Machine-learning estimates, not calculations

diamond (C), Se_C-C_i pair; ML-predicted HSE06; binding energy for Se_C(0) + C_i(0) → Se_C–C_i(0): 5.14 eV
Si3N4 (P63/m), In(i)^+3, β-phase; ML-estimated HSE06; migration energy: 0.2 eV